Task: estimate the ML-r2SCAN result for amorphous Si43Ta36Al21 oxide (remark: a learned potential made the glass).
Answer: predicted band gap including tail states 3.77 eV

Task: estimate the ML-HSE06 result for monoclinic Zn2P2O7(20-1) surface (space group C2/m, no. 12) (from the bulk band edges).
Answer: ionization potential 9.82 eV